Q: What does ML-r2SCAN meta-GGA give for the (011) surface of Rb6BaSr2Se6 (P-1)?
A: The surface energy is 0.25 J/m².

Task: estimate the ML-r2SCAN meta-GGA result for a (-121)-oriented surface of Co1 Ni4 Pd7 (P-1).
Answer: surface energy 1.62 J/m²